# Machine-learning estimates for real and hypothetical materials (not simulated directly)

Formula	Space group	Method	Result
Ni2SiO5	#12	ML-r²SCAN+U	m_h* 3.9 m₀
C16H12N4Te2	#2	ML-r²SCAN+rVV10	m_h* 3.3 m₀
C13H11Cl2N	P-1	ML-r²SCAN+rVV10	m_h* 7.8 m₀
CaLuGaO4	Pnma	ML-r2SCAN	m_h* 3.07 m₀
Li7N2At	#160	ML-r²SCAN, averaged at 300 K, over all directions	avg. m_h* 4.1 m₀
SnSe2Cl6	P-1	ML-r²SCAN+rVV10	m_h* 3.7 m₀
Rb3InAs2O8	#11	ML-r2SCAN	m_h* 7.8 m₀
Tl2RbBSe3	#1	ML-r²SCAN+rVV10	m_h* 0.92 m₀
CdLi2Cs6Ge3Se10	#41	ML-r2SCAN	m_h* 5.5 m₀
Hg4GePb2S4I7	P-1	ML-r²SCAN+rVV10	m_h* 2.34 m₀
hafnium fluoride (HfF2)	#160	ML-r²SCAN+U+rVV10	m_h* 0.82 m₀
CrSr3Si2H12	#72	ML-r2SCAN	m_h* 2.84 m₀
copper magnesium aluminum sulfide (CuMg2AlS4)	#31	ML-r²SCAN+rVV10	m_h* 3.6 m₀
cesium bismuth gold bromide (CsBi2Au3Br10)	#2	ML-r²SCAN+rVV10	m_h* 2.92 m₀
Ge10H12IN3O6S	#11	ML-r²SCAN+rVV10	m_h* 2.68 m₀
Ba2MnBr6	P-31m	ML-r²SCAN+U+rVV10	m_h* 4.0 m₀
sodium manganese selenide (Na2MnSe3)	#12	ML-r2SCAN	m_h* 1.17 m₀
N14H18O3	#1	ML-r²SCAN+rVV10	m_h* 14.4 m₀
Rh3Ag2Zn3RbF18	#2	ML-r2SCAN	m_h* 14.2 m₀
CaKBr2F	#11	ML-r²SCAN+rVV10	m_h* 3.5 m₀
sodium copper fluoride (Na2CuF5)	#44	ML-r2SCAN	m_h* 11.9 m₀
La3Sc2Cr3Pt2O16	Fd-3m	ML-r2SCAN	m_h* 3.9 m₀
palladium tin oxide (Pd3SnO8)	#11	ML-r2SCAN	m_h* 3.6 m₀
radium hafnium selenide (Ra2HfSe4)	#11	ML-r²SCAN+rVV10	m_h* 1.16 m₀